# ML estimates for possibly hypothetical materials (not first-principles results)

Crystal	Space group	Theory	Predicted band gap [eV]
Ag1 Bi1 S1 Te1	P3m1	ML-r²SCAN+rVV10	0.9
WMnNi6	P4/mmm	ML-DFT (r2SCAN)	0.0